| Compound | Method | Remark | n-type barrier height [eV] |
|---|---|---|---|
| 1L InSe on a Sb(0001) electrode | ML-r2SCAN+rVV10 with HSE06 band edges | this method failed a lab check | 0.4 |
| 1L PtS2 on a Ti(10-11) electrode | ML-r2SCAN+rVV10 with HSE06 band edges | this method failed a lab check | 2.0 |